# ML estimates

We ran ML-RPBE on a (112) slab of Ge1 Ni5 Sc2 (space group P4/mmm) and found that its DFT-RPBE CH₃ adsorption energy is 0.43 eV. We ran an ML model of the study of adsorption in HSE06 (starting from r²SCAN's structures) on a (10-14) slab of Fe9 Hf2 La1 (space group R-3m) and found that its Cl adsorption energy (HSE06) is -2.59 eV. We ran ML-RPBE on a (310) slab of Al2 C1 Ta3 (space group P4₁32) and found that its oxygen adsorption energy calculated with the RPBE functional is -2.41 eV. We ran an ML model of the study of adsorption in HSE06 (starting from r²SCAN's structures) on a (015) slab of Sc6 Si1 Te2 (space group Pnma) and found that its NH₃ adsorption energy (HSE06) is -1.36 eV. When a (20-21) slab of Al1 C3 Co4 (space group P6₃/mmc) is calculated with ML-RPBE, the DFT-RPBE OH adsorption energy is -0.78 eV. We ran ML-RPBE on a (021) slab of In1 O6 Pt3 (space group Cmmm) and found that its carbon adsorption energy calculated with the RPBE functional is 3.06 eV. When the (100) surface of Hf2TiSn6Bi3Te4 (space group I41/amd) is calculated with an ML model of the study of adsorption in HSE06 (starting from r²SCAN's structures), the H adsorption energy (HSE06) is -0.25 eV. We ran ML-DFT (r2SCAN) on a (100) slab of Fe4 P12 Sr1 (space group Im-3) and found that its r²SCAN ΔE_ads(O) is -0.50 eV. We ran ML-RPBE on a (111) slab of Ga1 Ir14 Zn1 (space group I4/mmm) and found that its DFT-RPBE CO adsorption energy is -1.89 eV. We ran an ML model of the study of adsorption in HSE06 (starting from r²SCAN's structures) on a (110) slab of C2 Co3 Y2 (space group I2₁3) and found that its H adsorption energy (HSE06) is -1.07 eV. When the (110) surface of GePt2 (space group Immm) is calculated with ML-RPBE, the hydrogen adsorption energy calculated with the RPBE functional is -0.27 eV. When a (001) slab of Nb1 Ru1 Ta4 (space group P4/mmm) is calculated with an ML model of the study of adsorption in HSE06+D4 (starting from r²SCAN's structures), the ΔE_ads of H (HSE06-D4) is -1.04 eV. When the (111) surface of Pd3Ag (space group Pm-3m) is calculated with an ML model of the study of adsorption in HSE06 (starting from r²SCAN+rVV10's structures), the H adsorption energy (HSE06) is -0.73 eV. When a (001) slab of As7 H2 Mo1 (space group I4/mmm) is calculated with ML-RPBE, the hydrogen adsorption energy calculated with the RPBE functional is 0.32 eV. When a (105) slab of Al8 Fe4 Gd1 (space group I4/mmm) is calculated with an ML model of the study of adsorption in HSE06 (starting from r²SCAN's structures), the F adsorption energy (HSE06) is -1.73 eV. We ran ML-RPBE on a (001) slab of Fe1 Mn3 Ti4 (space group P4/mmm) and found that its oxygen adsorption energy calculated with the RPBE functional is -2.51 eV. We ran ML-RPBE on the (01-1) surface of NiRu3C2 (space group P1) and found that its carbon adsorption energy calculated with the RPBE functional is 1.63 eV. When a (10-2) slab of Mg1 O6 Po1 Sc2 (space group P2₁/c) is calculated with ML-DFT (r2SCAN), the r²SCAN adsorption energy of NH₃ is -1.24 eV. When the (0001) surface of RhTa14N7S14 (space group P-3) is calculated with ML-DFT (r2SCAN), the r²SCAN ΔE_ads(N) is 1.28 eV. When a (100) slab of As1 N2 P1 V4 (space group P4/nmm) is calculated with ML-DFT (r2SCAN), the r²SCAN ΔE_ads(H) is -0.55 eV. When a (100) slab of C1 Co1 S1 (space group Pmn2₁) is calculated with an ML model of the study of adsorption in HSE06+D4 (starting from r²SCAN+rVV10's structures), the ΔE_ads of S (HSE06-D4) is -0.33 eV. We ran ML-RPBE on a (10-10) slab of Ga4 Y5 (space group P6₃/mcm) and found that its hydrogen adsorption energy calculated with the RPBE functional is -0.98 eV. When a (101) slab of O12 Sr3 V5 (space group I4₁/acd) is calculated with an ML model of the study of adsorption in HSE06+D4 (starting from r²SCAN's structures), the adsorption energy E_ads of OH calculated using HSE06 with the D4 dispersion correction is -1.79 eV. When a (100) slab of Fe4 Ni1 P4 Rh3 (space group Imm2) is calculated with ML-RPBE, the DFT-RPBE NH₂ adsorption energy is -0.19 eV.